Crystal	Space group	Case	Functional	Remark	Result
Ni8CuMn(101) surface	Immm	-	ML-DFT (r2SCAN)	-	work function 4.62 eV
Pa2SrTl2O7	P2_1/m	-	ML-DFT (r2SCAN)	-	hole effective mass 1.47 m_0
La3Tb3Hf3Si3Ge	P4/mmm	-	ML-DFT (r2SCAN)	-	shear modulus 41.9 GPa
amorphous SiO2/HfO2 stack with an oxide layer whose cations are 50% boron and 50% calcium at a combined areal density of 10.9×10¹⁴ cm⁻²	-	-	ML-DFT (r2SCAN)	a learned potential made the glass; this method failed a lab check; the HfO2 is largely crystalline	ΔV_th -0.605 V
GaY4S3	R-3m	-	ML-DFT (r2SCAN)	without LO-TO splitting	ω_max(Γ) 309 cm⁻¹
RuPd12Ni2Mn3Sc6	P1	-	ML-DFT (r2SCAN)	-	formation enthalpy -0.70 eV/atom
RbAuHg	Pnma	neutral Rb vacancy, Rb-rich	ML-DFT (r2SCAN)	-	E_f 1.58 eV
melt-quenched amorphous Si0.43Hf0.41P0.16O2.08	-	-	ML-r2SCAN+rVV10	a learned potential made the glass	mass density ρ_m 4.76 g cm⁻³
niobium monoxide (110)/InGaSb2(001) [zincblende (100)] contact	-	-	ML-r2SCAN+rVV10 with HSE06 band edges	this method failed a lab check	Schottky barrier to the conduction band -0.04 eV
LaAl0.25Sc0.75O3–Ca0.5Pb0.5Sn0.5Ti0.5O3 heterointerface, strained to PbZr0.5Ti0.5O3 (001)	-	-	an ML model of a dielectric-dependent hybrid + SOC	this method failed a lab check	valence-band offset (first layer minus the second layer) -0.96 eV
YbOsB2	Pnma	-	ML-DFT (r2SCAN)	-	resistivity ρ at 300 K 120 μΩ·cm
sodium chloride (100) on magnesium stannide (110)	-	-	ML-r2SCAN+rVV10	this method failed a lab check	work of separation W_sep 0.29 J/m2